formula & space group & theory & result \\
\hline
Dy8CrTe3O20 & C2/m, No. 12 & ML-r2SCAN+U & mean acoustic wave velocity 3.17 km s⁻¹ \\
Ca3Sr3As4P2 & P-62m, No. 189 & ML-r2SCAN+rVV10 and r2SCAN & highest e31,f under substrate clamping 0.106 C m⁻² \\